Estimated by a model fitted to DFT

Crystal & Functional & Remark & Work of separation [J/m²] \\
\hline
R-3m Ba3Nb2O8(0001) on P42/mnm SnO2(100) & surrogate r²SCAN+rVV10 & - & 0.53 \\
antimony selenide (100) covered by aluminum(100) & surrogate r²SCAN+rVV10 & this method failed a lab check: work of separation & 0.72 \\
dicalcium silicide (001) covered by Pd$_{3}$B(010) & surrogate r²SCAN+rVV10 & this method failed a lab check: work of separation & 2.35 \\
I4/mmm In(110) on R-3m TlSbTe2(0001) & surrogate r²SCAN+rVV10 & this method failed a lab check: work of separation & 0.42 \\
nickel germanide (011) (MnP structure) covered by copper(001) & surrogate r²SCAN+rVV10 & this method has passed no lab check, and failed one on pairs that react & 2.6 \\
Ni$_{3}$Sn$_{4}$(100) covered by molybdenum disilicide (101) & surrogate r²SCAN+rVV10 & - & 2.91 \\
copper indium diselenide (101) covered by indium arsenide (110) & surrogate r²SCAN+rVV10 & - & 0.65 \\
I-42d CuBSe2(101) on Pm-3m Rb3AuO(100) & surrogate r²SCAN+rVV10 & - & 0.86 \\